Estimates, from a fitted model

# ML-estimated elastic constant C11 [GPa]; ML-estimated volume per atom [Å³]; ML-estimated highest phonon frequency [cm⁻¹]; ML-estimated enthalpy of formation [eV/at.]; ML-estimated thermal conductivity k [W/mK]
Zn6Re2Ge3O16, 158, 12.37, 890, -1.8, 2.41
vanadium digermanide, 260, 14.89, 290, -0.17, 10.2
Cu0.99N0.01, 171, 11.72, 270, 0.01, 310
Si5Pt4, 268, 15.39, 410, -0.56, 28.0
Co2O, 218, 10.38, 470, -0.69, 18.6
TiF0.04Br3.96, 11.5, 35.8, 400, -1.3, 0.79
tetragonal double perovskite strontium iron niobate, 272, 12.47, 810, -2.9, 3.61
NiKI3, 29.4, 34.1, 220, -0.8, 0.76
Mg0.96Mn0.04H2O2, 156, 8.18, 4000, -1.9, 12.9
HoLi3Sb2, 95, 21.0, 320, -0.9, 2.31
HfZn2O4, 243, 11.82, 710, -2.7, 5.7
SmAu4Ge12, 130, 19.57, 230, -0.14, 8.9
DyP5Pb2O16, 117, 13.47, 1200, -2.5, 1.40
Sm0.04Ce0.96Ru4Sb12, 177, 23.4, 240, -0.36, 2.31
FeNaBaClF5, 65, 16.47, 570, -3.0, 1.83
Br5AsSi2, 15.5, 31.8, 520, -0.79, 1.55